Estimates from a network trained on simulations for possibly hypothetical materials.

Calculations on SrMnF6 (space group R-3, No. 148) with ML-r²SCAN yield a largest atomic magnetic moment of 2.44 Bohr magnetons. Calculations on Bi2MgTiO6 (bismuth magnesium titanate) (space group R3, No. 146) with ML-HSE yield a volume of 12.7 Å³ per atom. Calculations on K3Ac2BiS6 (space group C2/m, No. 12) with ML-r2SCAN shifted to the HSE06 gap + SOC yield a direct absorption onset at α = 1 μm⁻¹ of 3.19 eV. Calculations on C14As8O2 (space group P21/c) with ML-r2SCAN+rVV10 yield a cohesive energy per atom of 5.53 eV per atom. With ML-r2SCAN shifted to the HSE06 gap, we obtain for Cs2KCrH6 (space group Fm-3m, No. 225) a refractive index n (λ = 589 nm) of 1.77. With ML-HSE, we obtain for K6MgO4 (space group P63mc, No. 186) an estimated band gap with SOC of 3.23 eV. With ML-r²SCAN, we obtain for Ni3Pd5Se2 (space group P1, No. 1) (remark: probably metallic, and in good metals electrons carry most of the heat) a minimum lattice thermal conductivity of 0.748 W m⁻¹ K⁻¹. With ML-r²SCAN, we obtain for TaNi5Ga (space group P4/mmm, No. 123) a N(EF) with SOC of 0.184 per eV per atom.